Estimates from a network trained on simulations for materials that may not exist (not first-principles results)

Calculations on NiTi4(AsO4)6 (space group R-3) with ML-r2SCAN+U and HSE06 yield an ε(0) of 12.8.
With ML-r2SCAN+rVV10, we obtain for In₃ZnAsS₄ (space group P1, No. 1) an ε(0) of 10.0.
With ML-DFT-r2SCAN, we obtain for BeNa₂SiO₄ (space group P2₁/c, No. 14) an ε(0) of 6.45.
With ML-DFT-r2SCAN, we obtain for UCd3O6 (space group Pc) an ε(0) of 18.2.
Calculations on Fe₂Pb₅O₈ (space group I4/mmm, No. 139) with ML-DFT-r2SCAN yield an ε(0) of 26.4.
With ML-r2SCAN and r2SCAN+rVV10, we obtain for HgAg₂GeTe₃Se (space group Cm, No. 8) an ε(0) of 17.9.
With ML-DFT-r2SCAN, we obtain for Zn₄Ti₅Zr₅O₂₃F₂ (space group P2₁, No. 4) an ε(0) of 30.2.
With ML-r2SCAN and HSE06, we obtain for TcK₂F₆ (space group P3̄m1, No. 164) an ε(0) of 6.7.
Calculations on Na₃BeFe₂P₃O₁₂ (space group C2/m, No. 12) with ML-r2SCAN+U, with HSE06's ε∞ yield an ε(0) of 9.2.
Calculations on LaScSiO5 (space group Imm2) with ML-DFT-r2SCAN yield an ε(0) of 16.3.
With ML-r2SCAN and r2SCAN+rVV10, we obtain for Hg₄TmK₆CsTe₉ (space group Cmcm, No. 63) an ε(0) of 12.0.
Calculations on ZrBa₆O₈ (space group Fm3̄m, No. 225) with ML-DFT-r2SCAN yield an ε(0) of 26.6.
With ML-r2SCAN+U and PBEsol+U, we obtain for CrPdSbO₆ (space group P4₂nm, No. 102) an ε(0) of 14.0.
With ML-DFT-r2SCAN, we obtain for Na₂CdAsO₄F (space group Pnma, No. 62) an ε(0) of 7.3.
Calculations on Sr₄N₂S (space group Cmcm, No. 63) with ML-DFT-r2SCAN yield an ε(0) of 26.4.
Calculations on Sr₂PN₃ (space group P1̄, No. 2) with ML-DFT-r2SCAN yield an ε(0) of 15.0.
With ML-r2SCAN and r2SCAN+rVV10, we obtain for Hg₂ZnSe₃ (space group Imm2, No. 44) an ε(0) of 19.2.
Calculations on AlSrIO₆ (space group Pnn2, No. 34) with ML-DFT-r2SCAN yield an ε(0) of 9.0.
Calculations on Y2HgS4 (space group Fd-3m) with ML-DFT-r2SCAN yield an ε(0) of 18.5.
Calculations on SrMg14NiO16 (space group P4/mmm) with ML-PBEsol+U yield an ε(0) of 13.7.
With ML-r2SCAN and r2SCAN+rVV10, we obtain for ordered CaSe₀.₇₅S₀.₂₅ (space group R3m, No. 160) an ε(0) of 6.03.
Calculations on C₁₁H₁₆O₅ (space group P1̄, No. 2) with ML-DFT-r2SCAN yield an ε(0) of 3.72.
Calculations on Ga₂CdO₄ (space group P2₁/c, No. 14) with ML-r2SCANh yield an ε(0) of 10.2.
With ML-r2SCAN+U, with HSE06's ε∞, we obtain for SnEr₂O₅ (space group C2/c, No. 15) an ε(0) of 14.3.